| Crystal | Symmetry | Method | Poisson's ratio (μ) |
|---|---|---|---|
| cubic Sn6Mg2CO | Fm-3m | ML-r²SCAN | 0.304 |
| orthorhombic RbZnAsO4 | Ibam | ML-r²SCAN | 0.321 |
| AcSiSbO6 | Pmmm | ML-r²SCAN | 0.302 |
| monoclinic Cs3AlO3 | C2/m | ML-r²SCAN | 0.354 |
| rhombohedral Y6Co15Cu6W | R3m | ML-r²SCAN | 0.352 |
| Ca4CuGa3 | Pmm2 | ML-r²SCAN | 0.269 |
| Ta3Al5Si10 | Cmmm | ML-r²SCAN | 0.221 |
| tetragonal Y5ScAl4 | P4/mmm | ML-r²SCAN | 0.249 |
| tetragonal Rh2PtZnB | P4/mmm | ML-r²SCAN | 0.329 |
| hexagonal MgPtGa | P6_3/mmc | ML-r²SCAN | 0.353 |
| ZrTi7NbGa2N7 | P4/mbm | ML-r²SCAN | 0.249 |
| Fe3Ru3Pd2 | P63/mmc | ML-r²SCAN | 0.317 |